A fitted model's guesses.

ML-HSE06 on a learned potential's paths run on Zn₃AlPS₃ in Amm2, vacancy-mediated P self-diffusion, ion charge: 2, path: the easiest finished: barrier height for migration = 1.79 eV
ML-HSE06 on a learned potential's paths run on lead phosphate in R3̄m, Oᵢ migration, ion charge: 2, path: the easiest finished: barrier height for migration = 0.63 eV
ML-r2SCAN+rVV10 on a learned potential's paths run on Ti2FePdBi2 in I-42d, Fe migration by the interstitial mechanism, charge: 1, path: the easiest finished: barrier height for migration = 0.85 eV
ML-HSE06 on a learned potential's paths run on NaLi₂PO₄ in Pnma, vacancy-mediated Li self-diffusion, ion charge: 3, path: the easiest finished: barrier height for migration = 0.54 eV
ML-r2SCAN on a learned potential's paths run on ZrCrP in Pnma, vacancy-mediated Cr self-diffusion, path: the easiest finished: barrier height for migration = 1.88 eV
ML-r2SCAN on a learned potential's paths run on TaNb₃Ga₂B₂ in P3m1, Gaᵢ migration, path: the easiest finished: barrier height for migration = 0.24 eV
ML-r2SCAN+rVV10 on a learned potential's paths run on Hg₂SbAs₂P in P2₁, Sbᵢ migration, ion charge: 2, path: the easiest finished: barrier height for migration = 0.40 eV
ML-r2SCAN on a learned potential's paths run on Y₃ScO₆ in Ia3̄, vacancy-mediated O self-diffusion, ion charge: -2, path: the easiest finished: barrier height for migration = 0.90 eV